A fitted model's guesses for materials that may not exist (not first-principles results):

| crystal | method | remark | threshold shift [V] |
|---|---|---|---|
| amorphous SiO2/HfO2 with an oxide layer of 75% Lu and 25% Th | ML-DFT-r2SCAN | a learned potential made the glass; this method failed a lab check; the HfO2 is largely crystalline | -0.255 |
| amorphous SiO2/HfO2 with an oxide layer of 75% Mg and 25% Eu | ML-DFT-r2SCAN | a learned potential made the glass; this method failed a lab check; the HfO2 is largely crystalline | -0.367 |
| a-SiO$_2$/a-HfO$_2$ interface with Ce–Mo oxide interlayer (cation ratio 75:25) | ML-DFT-r2SCAN | a learned potential made the glass; this method failed a lab check; the HfO2 is largely crystalline | -0.474 |
| amorphous SiO2/HfO2 with an oxide layer of 75% Th and 25% Ti | ML-DFT-r2SCAN | a learned potential made the glass; this method failed a lab check; the HfO2 is largely crystalline | -0.299 |
| a-SiO$_2$/a-HfO$_2$ interface with Li–Gd oxide interlayer (cation ratio 75:25) | ML-DFT-r2SCAN | a learned potential made the glass; this method failed a lab check; the HfO2 is largely crystalline | -0.772 |
| a-SiO$_2$/a-HfO$_2$ interface with Mo–P oxide interlayer (cation ratio 75:25) | ML-DFT-r2SCAN | a learned potential made the glass; this method failed a lab check; the HfO2 is largely crystalline | -0.292 |
| a-SiO$_2$/a-HfO$_2$ interface with Te–Ti oxide interlayer (cation ratio 75:25) | ML-DFT-r2SCAN | a learned potential made the glass; this method failed a lab check; the HfO2 is largely crystalline | -0.784 |
| amorphous SiO2/HfO2 with an oxide layer of 75% V and 25% Sc | ML-DFT-r2SCAN | a learned potential made the glass; this method failed a lab check; the HfO2 is largely crystalline | -0.181 |
| amorphous SiO2/HfO2 with an oxide layer of Th | ML-DFT-r2SCAN | a learned potential made the glass; this method failed a lab check; the HfO2 is largely crystalline | -0.413 |
| a-SiO$_2$/a-HfO$_2$ interface with Nb–Y oxide interlayer (cation ratio 50:50) | ML-DFT-r2SCAN | a learned potential made the glass; this method failed a lab check; the HfO2 is largely crystalline | -0.198 |
| a-SiO$_2$/a-HfO$_2$ interface with Ga–Zr oxide interlayer (cation ratio 75:25) | ML-DFT-r2SCAN | a learned potential made the glass; this method failed a lab check; the HfO2 is largely crystalline | 0.078 |
| amorphous SiO$_2$/HfO$_2$ stack with an oxide layer whose cations are 50% germanium and 50% rubidium at a combined areal density of 3.6×10¹⁴ cm⁻² | ML-DFT-r2SCAN | a learned potential made the glass; this method failed a lab check; the HfO2 is largely crystalline | -1.088 |